- tetragonal Zr2TiInN [No. 123], (214) surface: ML-r²SCAN surface energy γ 1.9 J/m2
- triclinic C14H14N4O6 [No. 2], (001) surface, from the bulk band edges: ML-r2SCAN+rVV10 ionization potential 5.9 eV
- a-Si–Sr–Ti–O–N (23 at.% Si, 10.2 at.% Sr, 5.9 at.% Ti, 46.9 at.% O and 14 at.% N): ML-r²SCAN (remark: a learned potential made the glass) predicted band gap including tail states 2.4 eV
- CdZnInOF5 [Cmmm]: ML-r2SCAN+rVV10 hole effective mass 2.2 m₀
- orthorhombic Ca4Be2SiHgSb6 [No. 33]: ML-r²SCAN bulk modulus B 45 GPa
- crystalline WN on amorphous HfSiO4: ML-r²SCAN (remark: a learned potential made the glass) unrelaxed interfacial separation energy per unit area 1.4 J/m2
- trigonal Y3Ga5SnO14 [No. 150]: ML-r²SCAN hole effective mass 6 m₀
- orthorhombic perovskite-type LaScO3(001) with a Be(0001) overlayer: ML-r2SCAN+rVV10 (remark: this method failed a lab check) work of separation W_sep 1.5 J/m2
- Sr4P2O(101) covered by HfSi(210): ML-r2SCAN+rVV10 with HSE06 band edges (remark: this method failed a lab check) Schottky barrier to the conduction band 0.6 eV
- a-Al–Mg–Nb–O (24.8 at.% Al, 11.8 at.% Mg, 4.1 at.% Nb and 59.3 at.% O): ML-r2SCAN+rVV10 (remark: a learned potential made the glass) ρ 3.4 g/cm³
- interface of Na0.5K0.5TaO3 with BaTi0.25Zr0.75O3, pseudomorphic on PbTiO3(001): an ML model of a dielectric-dependent hybrid + SOC (remark: this method failed a lab check) valence band step from BaZr0.75Ti0.25O3 to K0.5Na0.5TaO3 0.0 eV
- Pb2O3(10-1) covered by Ir(100): ML-r2SCAN+rVV10 with HSE06 band edges (remark: this method failed a lab check) Schottky barrier to the conduction band 0.5 eV
- Mg(0001)/AlInAs2(100) [zincblende (110)] stack: ML-r2SCAN+rVV10 (remark: this method failed a lab check) work of separation W_sep 1.0 J/m2
- tetragonal La2Al7Cu5Pt3 [No. 85]: ML-r²SCAN bulk modulus B 120 GPa
- RhBaCrO4 [P4122]: ML-r2SCAN+U G 51 GPa
- Li(100)/AuSn(10-11) stack: ML-r2SCAN+rVV10 (remark: this method failed a lab check) work of separation W_sep 2.2 J/m2
- orthorhombic W3Se5S [No. 36], S vacancy (V_S): ML-r2SCAN with HSE06 band edges (remark: further charges may be stable) transition level ε(0/1-) measured from the VBM 1.0 eV
- a-Si–Ge–O–N (33 at.% Si, 5.8 at.% Ge, 28.1 at.% O and 33 at.% N): ML-r2SCAN+rVV10 (remark: a learned potential made the glass) formation energy -1.7 eV atom⁻¹
- a-Al–Y–O (28.8 at.% Al, 11.2 at.% Y and 60 at.% O): ML-r2SCAN+rVV10 (remark: a learned potential made the glass) ρ 3.8 g/cm³
- tetragonal Mn4Pd5 [No. 139], (301) surface: ML-RPBE RPBE ΔE_ads(*O) -0.2 eV
- SrSe2 [Pnma]: ML-r²SCAN isotope-pure κ_ph at T = 300 K, averaged over directions (BTE, r2SCAN) 1.7 W/m·K
- Sr(0001)/AgInSe2(101) stack: ML-r2SCAN+rVV10 (remark: this method failed a lab check) work of separation W_sep 1.9 J/m2
- monoclinic Sc3Mn2MoRh17 [No. 12]: ML-r²SCAN plasma energy 3.3 eV
- rhombohedral MoSeO6 [No. 148]: ML-r2SCAN+U predicted E_g 1.6 eV